# A fitted model's guesses

1. monoclinic SrTeSe2 in Pm, #6: ML-r2SCAN and r2SCAN+rVV10 electronic contribution to the dielectric constant 11.7
2. Sc2InN3 in C2/c: ML-r2SCANh electronic contribution to the dielectric constant 7.92